Output of a DFT surrogate for possibly hypothetical materials (not first-principles results).

With ML-r2SCAN, we obtain for Heusler LuCo$_{2}$Sn a predicted band gap with spin-orbit coupling of 0.00 eV.